# Properties predicted by machine learning for known or invented materials (not calculations)

| formula | symmetry | theory | result |
|---|---|---|---|
| MnFe5Nb2 | C222 | ML-r2SCAN meta-GGA | μ_0M_s 1.435 T |
| CrMn2O7 | No. 129 | ML-r2SCAN+rVV10 | maximum local magnetic moment 2.35 Bohr magnetons |